Surrogate-model predictions

estimated r²SCAN+rVV10 predicts that a film of W (100) [Pm-3n] on tetragonal CaMoO<sub>4</sub> (001) (remark: this method failed a lab check: work of separation) has an interfacial work of separation of 2.3 J/m².